Machine-learning estimates, not calculations

ruthenium dioxide (100) on top of TiRe (111) / ML-estimated r2SCAN+rVV10 / ideal work of separation: 5.21 J/m²
sodium (110) in contact with germanium dioxide (101) (rutile structure) / ML-estimated r2SCAN+rVV10 (remark: this method failed a lab check: a work of adhesion's change between two substrates) / ideal work of separation: 2.66 J/m²
Ag₂BaGeS₄ (100) on top of SrIn₂P₂ (0001) / ML-estimated r2SCAN+rVV10 / ideal work of separation: 1.25 J/m²
P63/mmc Co(10-10) on P42/mnm GeO2(100) / ML-estimated r2SCAN+rVV10 (remark: this method failed a lab check: work of separation) / ideal work of separation: 1.12 J/m²
chromium aluminum carbide (0001) on top of TiRu (111) / ML-estimated r2SCAN+rVV10 / ideal work of separation: 4.73 J/m²
SRO (010) on top of La₄Ti₃O₁₂ (101̄4) / ML-estimated r2SCAN+rVV10 (remark: this method failed a lab check: work of separation) / ideal work of separation: 1.6 J/m²
actinium dihydride (110) on top of tantalum (110) / ML-estimated r2SCAN+rVV10 / ideal work of separation: 1.71 J/m²
RbYS₂ (101̄4) on top of KPrS₂ (101̄4) / ML-estimated r2SCAN+rVV10 / ideal work of separation: 0.97 J/m²
trinickel diselenide (101̄1) on top of Hf₃Te₂ (001) / ML-estimated r2SCAN+rVV10 / ideal work of separation: 0.41 J/m²
P21/c Ba2Bi2O5(100) on I4/mcm SrS2(100) / ML-estimated r2SCAN+rVV10 / ideal work of separation: 0.96 J/m²
monoclinic hafnium oxide (111) on top of strontium disulfide (001) / ML-estimated r2SCAN+rVV10 / ideal work of separation: 0.82 J/m²
yttrium monosilicide (111) on top of TaNi₂ (112) / ML-estimated r2SCAN+rVV10 / ideal work of separation: 3.08 J/m²
Zr₅Al₃C (101̄0) on top of barium magnesium tungstate (100) / ML-estimated r2SCAN+rVV10 (remark: this method failed a lab check: work of separation) / ideal work of separation: 2.38 J/m²
ruthenium dioxide (110) on top of tantalum disilicide (0001) / ML-estimated r2SCAN+rVV10 / ideal work of separation: 3.06 J/m²
Pt(111) on LiGaO2(100) (β-NaFeO2 structure) / ML-estimated r2SCAN+rVV10 (remark: this method failed a lab check: a work of adhesion's change between two substrates) / ideal work of separation: 2 J/m²
I41/amd MoB(001) on Pm-3m LaMg(100) / ML-estimated r2SCAN+rVV10 / ideal work of separation: 2.88 J/m²